Please note that all values here are machine-learned estimates of the indicated method's results, not actual calculations or measurements. Some random noise has been added.

For Zn(0001) deposited over an amount of Cr equivalent to 0.27 ML on Ta2C(01-12) (remark: this method has passed no lab check, and failed one on pairs that react), we find the surrogate r2SCAN+rVV10 interfacial work of separation to be 3.4 J/m².
We consider the Te_Si substitutional defect at the buried interface of Os-covered Si(110) (remark: an idealized interface), for which the surrogate DFT (r2SCAN) dopant segregation energy (positive if the dopant prefers the semiconductor interior to every interface site) is -1.7 eV.
Density functional theory with surrogate DFT (r2SCAN) puts the relaxed work of separation for the Zn(0001)/rutile-structured TiO2(110) boundary decorated with 6.5 atoms/nm² of F (remark: not checked against measurements) at 1.3 J/m².
Going by surrogate DFT (r2SCAN), the best-site segregation energy for In substituting for Si sitting between the Hf3Si2 film and the Si(111) surface (remark: an idealized interface) should be -1.0 eV.
The entry for the La/Ge(111) interface with Cl at an interstitial site (remark: an idealized interface) records the surrogate DFT (r2SCAN) solute segregation energy (energy with the dopant at its preferred interface site less that with it in the semiconductor) as about -5.12 eV.
We consider Pd(111) on baddeleyite-structured HfO2(111) with 1.4e15 atoms/cm² of B trapped beneath the film (remark: this method failed a lab check: a work of adhesion's change between two substrates), for which the surrogate r2SCAN+rVV10 work of adhesion (energy per area to part the interface into relaxed surfaces, leaving the impurity where the energy is lower) is 1.32 J/m².
Evaluating the E_b (neutral pair from neutral constituents, energy cost of separating the pair) for the Ti(W)–Crᵢ center in tungstenite (tungsten disulfide) (P6₃/mmc) with surrogate hybrid DFT (HSE06) gives 2.21 eV.
The surrogate hybrid DFT (HSE06) prediction for the incremental binding energy (separate cluster and interstitial minus the combined complex, all neutral) of the complex formed when Na at an interstitial site joins the vacancy-centred In4V cluster in diamond-cubic Ge (Fd-3m) is 0.59 eV.
For one B atom in an interstitial position trapped by a vacancy whose nearest neighbours include four C in α-germanium, surrogate hybrid DFT (HSE06) gives the capture energy (drop in energy on adding one neutral interstitial to the neutral cluster) as about 4.2 eV.
The entry for a dopant-vacancy complex of composition SnSb2V in diamond cubic Si (Fd-3m) (remark: all defects neutral) records the surrogate hybrid DFT (HSE06) total binding energy as 4.3 eV.
The surrogate hybrid DFT (HSE06) functional places the binding energy E_b (isolated defects minus complex) for neutral pair from neutral constituents for the Sr-Zr pair (Sr_Sc–Zr_Sc) in cubic scandium(III) oxide (Ia-3) at about 5.1 eV.
Turning to the Fe_Zn–Zn_i pair in wurtzite ZnO (P6_3mc), the surrogate hybrid DFT (HSE06) association energy for neutral pair from neutral constituents (isolated defects minus complex) amounts to 0.7 eV.
When the dopant-decorated vacancy BeGa3V in Si is treated with surrogate hybrid DFT (HSE06), the total binding energy (energy released on assembling the neutral cluster from isolated neutral defects) is about 5.3 eV.
